Compound & Method & Remark & Metal gate effective work function [eV] \\
\hline
Pt$_{3}$Co/a-HfO$_{2}$ interface & ML-r²SCAN & a learned potential made the glass; this method failed a lab check & 5.00 \\